{"compound": "aluminum phosphide (AlP)", "space_group": "P6₃mc, No. 186", "system": "(101̄2) surface, from the bulk band edges", "method": "ML-r2SCAN", "ionization energy [eV]": 5.87}